# A fitted model's guesses for possibly hypothetical materials (not simulated directly)

| Compound | Space group | Method | E_form [eV/atom] |
|---|---|---|---|
| Sr10Ti2Zn2Ni | Cmcm | ML-r2SCAN+rVV10 | 0.05 |
| Ba₃Mo₂Bi | P4/nmm, #129 | ML-r2SCAN+rVV10 | -0.28 |
| Na₂PuO₃ | Cmc2₁, #36 | ML-r2SCAN+U | -2.58 |
| Si7Se3 | Im-3 | ML-rev-vdW-DF2 | -0.06 |